Output of a DFT surrogate for possibly hypothetical materials.

[ML-r2SCAN] CoZr₇O₁₆ (P1, No. 1): shear modulus = 83 GPa